Estimates, from a fitted model

Columns: ML-estimated band gap [eV]; ML-estimated thermal conductivity [W/m·K]; ML-estimated volume per atom [Å³]
In1.85Bi0.15PbO4 is 3.1 2.01 14.44
AgPrBaS3 is 2.4 0.99 25.2
PdZnSr3O6 is 2.4 1.57 13.52
Cd0.99Ni0.01S is 2.5 10.7 24.9
Y0.796Fe0.199Tb0.005P0.8As0.2O4 is 3.4 3.94 12.48
Ag3K3Cs2F15 is 2.1 0.98 17.79
SnHg3Sc6S13 is 1.7 1.47 21.9
V2Er2Li3Sb3O14 is 2.1 1.63 12.75